Surrogate-model predictions

[ML-estimated r²SCAN+rVV10] monoclinic CoGe(100) deposited on hexagonal Hf(101̄0): ideal work of separation (W_sep) = 4.57 J/m2
[ML-estimated r²SCAN+rVV10] P63/mmc InSe(0001) on P3121 BiPO4(0001): ideal work of separation (W_sep) = 0.27 J/m2
[ML-estimated r²SCAN+rVV10] Fm-3m PbSe(100) on P-3m1 ZrS2(0001): ideal work of separation (W_sep) = 0.37 J/m2
[ML-estimated r²SCAN+rVV10] R-3m TlBiS2(10-14) on Pm-3m BaSnO3(110): ideal work of separation (W_sep) = 0.95 J/m2
[ML-estimated r²SCAN+rVV10] Pnnm Zr2Se(100) on Pm-3n W(110): ideal work of separation (W_sep) = 2.81 J/m2
[ML-estimated r²SCAN+rVV10] trigonal Ni₂In₃(101̄0) deposited on monoclinic ZnV₂O₆(101̄) (remark: this method failed a lab check: work of separation): ideal work of separation (W_sep) = 0.97 J/m2
[ML-estimated r²SCAN+rVV10] tetragonal TiAl(110) deposited on rhombohedral TlBiS₂(101̄1) (remark: this method failed a lab check: work of separation): ideal work of separation (W_sep) = 1.72 J/m2
[ML-estimated r²SCAN+rVV10] orthorhombic Ti₃B₄(001) deposited on hexagonal Ru(0001): ideal work of separation (W_sep) = 4.48 J/m2
[ML-estimated r²SCAN+rVV10] R-3m PdCoO2(01-12) on P-3m1 Ta2C(0001): ideal work of separation (W_sep) = 4.16 J/m2
[ML-estimated r²SCAN+rVV10] L12 NbRh₃(100) deposited on cubic Pd₃Sn(100): ideal work of separation (W_sep) = 5.41 J/m2
[ML-estimated r²SCAN+rVV10] orthorhombic PdSi(101) deposited on α-Al(111): ideal work of separation (W_sep) = 2.21 J/m2
[ML-estimated r²SCAN+rVV10] P63/mmc SrAgP(10-10) on P-421m BaTe3(101): ideal work of separation (W_sep) = 0.87 J/m2
[ML-estimated r²SCAN+rVV10] In(101) on Sb2O3(100) (valentinite structure) (remark: this method failed a lab check: a work of adhesion's change between two substrates): separation work = 0.23 J/m2
[ML-estimated r²SCAN+rVV10] orthorhombic ZrGe₂(010) deposited on α-Ti₃SiC₂(0001): ideal work of separation (W_sep) = 4.84 J/m2
[ML-estimated r²SCAN+rVV10] rhombohedral Ga₃PO₇(112̄0) deposited on rutile CoF₂(100): ideal work of separation (W_sep) = 1.26 J/m2
[ML-estimated r²SCAN+rVV10] cubic Nb₃Al₂C(110) deposited on monoclinic ZrTe₃(001): ideal work of separation (W_sep) = 1.63 J/m2
[ML-estimated r²SCAN+rVV10] tetragonal TaTe₄(110) deposited on cubic ZnS(110) (remark: this method failed a lab check: work of separation): ideal work of separation (W_sep) = 0.24 J/m2
[ML-estimated r²SCAN+rVV10] cubic ZnAl₂O₄(111) deposited on rhombohedral GeSb₂Te₄(0001): ideal work of separation (W_sep) = 1.01 J/m2
[ML-estimated r²SCAN+rVV10] cubic PtSn₂(111) deposited on fcc Pt(100): ideal work of separation (W_sep) = 2.93 J/m2
[ML-estimated r²SCAN+rVV10] orthorhombic ZrPtGe(001) deposited on orthorhombic HfSi(001): ideal work of separation (W_sep) = 3.34 J/m2
[ML-estimated r²SCAN+rVV10] tetragonal MoSi₂(001) deposited on cubic CsHgF₃(110) (remark: this method failed a lab check: work of separation): ideal work of separation (W_sep) = 2.58 J/m2
[ML-estimated r²SCAN+rVV10] P63/mmc Er(10-10) on P4/nmm LiOH(001) (remark: this method failed a lab check: work of separation): ideal work of separation (W_sep) = 0.89 J/m2
[ML-estimated r²SCAN+rVV10] R-3m Bi2GeTe4(0001) on R-3m RbLaO2(10-14): ideal work of separation (W_sep) = 0.39 J/m2
[ML-estimated r²SCAN+rVV10] P63/mmc Mg(0001) on Pm-3m ThTe(110): ideal work of separation (W_sep) = 1.15 J/m2